Predictions of a model fitted to DFT for possibly hypothetical materials (not simulated directly):

We ran ML-r2SCAN+D4 on NaNbB₂O₆ [Cmc2₁] and found that its estimated band gap is 3.9 eV.

When Mg₂SnSe₂I₂ [R-3m] is calculated with ML-r2SCAN+rVV10, the estimated band gap is 1.3 eV.

When Ni₂Rh₃Pt [C2/m] is calculated with ML-DFT-r2SCAN, the estimated band gap is 0.0 eV.

When SrFe₄B [P6/mmm] is calculated with ML-DFT-r2SCAN, the estimated band gap is 0.0 eV.

We ran ML-DFT-r2SCAN on ordered Cd₀.₅Hg₀.₅F [P-4m2] and found that its estimated band gap is 0.4 eV.

We ran ML-DFT-r2SCAN on Zr₆Ge₁₂O [R-3m] and found that its estimated band gap is 0.0 eV.

When Sr5Zn5CoAg5 [P4/mmm] is calculated with ML-DFT-r2SCAN, the estimated band gap is 0.0 eV.

We ran ML-DFT-r2SCAN on Ra2MgWO6 [Fm-3m] and found that its estimated band gap is 3.4 eV.